Approximate values from a learned model for real and hypothetical materials (not first-principles results):

Formula & Space group & Theory & Elastic constant (C33) [GPa] \\
\hline
barium strontium bismuth oxide (BaSr$_{3}$Bi$_{4}$O$_{12}$) & P1 & ML-DFT-r2SCAN & 193 \\
Ta$_{3}$Nb$_{2}$Ru intermetallic & Imma & ML-DFT-r2SCAN & 315 \\
PdS & P42/mmc & ML-DFT-r2SCAN & 247 \\
In3Ag3GeAs2 & P-62m & ML-DFT-r2SCAN & 90 \\
Ga6O & Cmmm & ML-DFT-r2SCAN & 99 \\
HfCdSn & P-62m & ML-DFT-r2SCAN & 125 \\
Nb$_{3}$Ni$_{2}$Ta$_{3}$ intermetallic & Pmmm & ML-DFT-r2SCAN & 298 \\
MgK$_{2}$P$_{4}$O$_{12}$ & Cc & ML-DFT-r2SCAN & 79 \\
V$_{10}$Cr$_{5}$Ga$_{12}$Pd$_{18}$ intermetallic & I4mm & ML-DFT-r2SCAN & 190 \\
vanadium gallium iron oxide (V$_{2}$Ga$_{3}$FeO$_{10}$) & Pna2$_{1}$ & ML-r2SCAN+U & 321 \\
Ru$_{4}$GaAl$_{3}$ intermetallic & Pmmm & ML-DFT-r2SCAN & 370 \\
C$_{16}$H$_{12}$Te$_{2}$P$_{8}$ & P$\bar{1}$ & ML-r2SCAN+rVV10 & 25 \\